Estimated by a model fitted to DFT

* cubic CoAl(110)/tetragonal NdOBr(001) junction: ML-predicted r²SCAN+rVV10 (remark: this method failed a lab check: work of separation) interface separation energy 0.32 J/m2
* cubic BaNbO3(100)/antifluorite Na2Te(110) junction: ML-predicted r²SCAN+rVV10 (remark: this method failed a lab check: work of separation) interface separation energy 0.56 J/m2
* tetragonal WB(001)/cubic SrS(100) junction: ML-predicted r²SCAN+rVV10 (remark: this method failed a lab check: work of separation) interface separation energy 1.1 J/m2
* Au(001)/SrF2(111) (fluorite structure): ML-predicted r²SCAN+rVV10 (remark: this method failed a lab check: a work of adhesion's change between two substrates) work of interfacial separation per unit area 0.48 J/m2